Estimated by a model fitted to DFT

When I4/mmm NbPd3(001) on P213 PtAl(100) is calculated with estimated r2SCAN+rVV10, the work of separation is 3.7 J/m².
When NbGa3(001) (I4/mmm) on top of GST(0001) (P-3m1) is calculated with estimated r2SCAN+rVV10 (remark: this method failed a lab check: work of separation), the work of separation is 1 J/m².
When molybdenum phosphide (10-11) (P-6m2) on top of vanadium(110) (Im-3m) is calculated with estimated r2SCAN+rVV10, the work of separation is 5.1 J/m².
We ran estimated r2SCAN+rVV10 on technetium(0001) (P63/mmc) on top of SmSF(001) (P4/nmm) (remark: this method failed a lab check: work of separation) and found that its work of separation is 1.9 J/m².
When P4/mmm FeNi(101) on Fm-3m RbI(110) is calculated with estimated r2SCAN+rVV10 (remark: this method failed a lab check: work of separation), the work of separation is 0.5 J/m².
When PrCd(110) (Pm-3m) on top of thulium(0001) (P63/mmc) is calculated with estimated r2SCAN+rVV10, the work of separation is 2.1 J/m².
We ran estimated r2SCAN+rVV10 on Al(111) on WSi2(101) (molybdenum disilicide structure) (remark: this method has passed no lab check, and failed one on pairs that react) and found that its work of separation is 2.4 J/m².
We ran estimated r2SCAN+rVV10 on Mg(0001) on TaN(001) (rock salt structure) (remark: this method has passed no lab check, and failed one on pairs that react) and found that its work of separation is 1.4 J/m².
When ZrRu(111) (Pm-3m) on top of yttrium disilicide (10-10) (P6/mmm) is calculated with estimated r2SCAN+rVV10, the work of separation is 4.6 J/m².
We ran estimated r2SCAN+rVV10 on I4/mcm W5Si3(100) on I41/amd YVO4(110) (remark: this method failed a lab check: work of separation) and found that its work of separation is 1.2 J/m².
When Rb2HgO2(110) (I4/mmm) on top of tellurium(10-10) (P3121) is calculated with estimated r2SCAN+rVV10, the work of separation is 0.3 J/m².
When strontium(111) bonded to BaO-terminated barium stannate (001) (cubic perovskite structure) is calculated with estimated r2SCAN+rVV10 (remark: this method failed a lab check: a work of adhesion's change between two substrates), the work of separation is 0.8 J/m².
When strontium zirconate (001) (Pnma) on top of copper niobium selenide (110) (P-43m) is calculated with estimated r2SCAN+rVV10, the work of separation is 0.9 J/m².
We ran estimated r2SCAN+rVV10 on Pm-3m Ba3SnO(100) on Im-3m Fe(100) and found that its work of separation is 1.7 J/m².
We ran estimated r2SCAN+rVV10 on PdCu3(100) (Pm-3m) on top of calcium sulfide (100) (Fm-3m) (remark: this method failed a lab check: work of separation) and found that its work of separation is 1.1 J/m².
We ran estimated r2SCAN+rVV10 on niobium diarsenide (20-1) (C2/m) on top of PtSb(10-10) (P63/mmc) and found that its work of separation is 1.2 J/m².